Calculated results with some random noise added

{"formula": "monoclinic HfO2", "sg": "P21/c", "case": "Mg on Hf's site next to interstitial Cu", "xc": "approximate HSE", "binding energy (positive if they attract) (between neutral defects) [eV]": 6.32}
{"formula": "4H-SiC", "case": "V_C-Hᵢ", "xc": "approximate HSE", "binding energy (positive if they attract) (v_C(0) + H_i(-1) → v_C–H_i(-1)) [eV]": 1.57}
{"formula": "α-quartz SiO₂", "sg": "P3₂21, #154", "case": "Sn_Si-V_O", "xc": "approximate HSE", "remark": "Sn_Si–v_O(+2) may not be converged", "binding energy (positive if they attract) (Sn_Si(0) + v_O(+2) → Sn_Si–v_O(+2)) [eV]": 0.98}
{"formula": "ordered Hf₀.₅Zr₀.₅O₂", "sg": "Pc, #7", "case": "Al_Zr-La_Hf, an ordered alloy", "xc": "approximate HSE", "remark": "the host may rearrange around Al_Zr–La_Hf(+1); the host may rearrange around La_Hf(+1)", "binding energy (positive if they attract) (Al_Zr(0) + La_Hf(+1) → Al_Zr–La_Hf(+1)) [eV]": 1.28}
{"formula": "cubic Y2O3", "sg": "Ia-3", "case": "N on O's site next to N on O's site", "xc": "approximate HSE", "binding energy (positive if they attract) (N_O(0) + N_O(+1) → N_O–N_O(+1)) [eV]": 3.1}
{"formula": "zinc-blende CdTe", "case": "Ag_Cd-P_Te", "xc": "approximate HSE", "remark": "the host may rearrange around P_Te(+1)", "binding energy (positive if they attract) (Ag_Cd(0) + P_Te(+1) + h⁺ → Ag_Cd–P_Te(+2)) [eV]": 0.66}
{"formula": "tetragonal SrTiO3", "sg": "I4/mcm", "case": "Na on Sr's site next to Na on Sr's site", "xc": "approximate HSE", "remark": "sensitive to the host's soft mode; the perfect host can distort, which the reference lacks", "binding energy (positive if they attract) (Fermi level at mid-gap) [eV]": 0.08}
{"formula": "cubic Sc2O3", "sg": "Ia-3", "case": "Zr on Sc's site next to a vacancy of O", "xc": "approximate HSE", "binding energy (positive if they attract) (Zr_Sc(+1) + v_O(+1) → Zr_Sc–v_O(+2)) [eV]": -0.17}
{"formula": "wurtzite AlN", "sg": "P6₃mc, #186", "case": "Mg_Al-Hᵢ", "xc": "approximate HSE", "binding energy (positive if they attract) (between neutral defects) [eV]": 4.16}
{"formula": "diamond-cubic Ge", "sg": "Fd-3m", "case": "Bi on Ge's site next to Si on Ge's site", "xc": "approximate HSE", "binding energy (positive if they attract) (Fermi level at the conduction band's bottom) [eV]": 0.15}
{"formula": "c-Si", "case": "N_Si-Niᵢ", "xc": "approximate HSE", "remark": "the host may rearrange around N_Si–Ni_i(-1)", "binding energy (positive if they attract) (Fermi level at the conduction band's bottom) [eV]": 1.35}
{"formula": "baddeleyite (ZrO₂)", "case": "Sr_Zr-V_O", "xc": "approximate HSE", "remark": "the host may rearrange around Sr_Zr(0)", "binding energy (positive if they attract) (between neutral defects) [eV]": 6.46}
{"formula": "wurtzite GaN", "sg": "P6₃mc, #186", "case": "Be_Ga-Liᵢ", "xc": "approximate HSE", "binding energy (positive if they attract) (Be_Ga(-1) + Li_i(+1) → Be_Ga–Li_i(0)) [eV]": 1.02}
{"formula": "Ga1 In1 O4 Zn1", "sg": "P2/m, #10", "case": "Mg_Zn-V_Ga, an ordered alloy", "xc": "approximate HSE", "remark": "the host may rearrange around Mg_Zn–v_Ga(0); the host may rearrange around v_Ga(0); v_Ga can rearrange into a lower defect", "binding energy (positive if they attract) (between neutral defects) [eV]": -0.11}
{"formula": "cubic InP", "sg": "F-43m, #216", "case": "Be_In-Se_P", "xc": "approximate HSE", "binding energy (positive if they attract) (Be_In(-1) + Se_P(+1) → Be_In–Se_P(0)) [eV]": 0.69}
{"formula": "quartz-type GeO₂", "case": "Hf_Ge-N_O", "xc": "approximate HSE", "binding energy (positive if they attract) (Fermi level at mid-gap) [eV]": -0.27}
{"formula": "B3 AlAs", "case": "C_As-Si_Al", "xc": "approximate HSE", "binding energy (positive if they attract) (Fermi level at the valence band's top) [eV]": 0.36}
{"formula": "rhombohedral LaAlO₃", "case": "Mg_Al-Mg_Al", "xc": "approximate HSE", "remark": "the host may rearrange around Mg_Al–Mg_Al(0)", "binding energy (positive if they attract) (between neutral defects) [eV]": 0.4}
{"formula": "zinc-blende GaAs", "case": "Si_Ga-Zn_Ga", "xc": "approximate HSE", "binding energy (positive if they attract) (Si_Ga(+1) + Zn_Ga(-1) → Si_Ga–Zn_Ga(0)) [eV]": 0.6}
{"formula": "2H-WS₂", "case": "Re_W-Hᵢ", "xc": "approximate HSE", "remark": "the donor level of Re_W is probably too deep", "binding energy (positive if they attract) (Re_W(0) + H_i(0) → Re_W–H_i(0)) [eV]": 1.25}
{"formula": "zinc-blende GaP", "sg": "F-43m, #216", "case": "Mg_Ga-N_P", "xc": "approximate HSE", "binding energy (positive if they attract) (Fermi level at the valence band's top) [eV]": 0.81}
{"formula": "hexagonal BN", "case": "O_N-O_N", "xc": "approximate HSE", "binding energy (positive if they attract) (O_N(0) + O_N(0) → O_N–O_N(0)) [eV]": 2.2}
{"formula": "monoclinic Ga₂O₃", "case": "Hf_Ga-N_O", "xc": "approximate HSE", "binding energy (positive if they attract) (Fermi level at the host's own trapped hole's level) [eV]": -2.32}
{"formula": "HfSiO4", "sg": "I41/amd", "case": "Al on Si's site next to N on O's site", "xc": "approximate HSE", "binding energy (positive if they attract) (Al_Si(-1) + N_O(0) → Al_Si–N_O(-1)) [eV]": -0.37}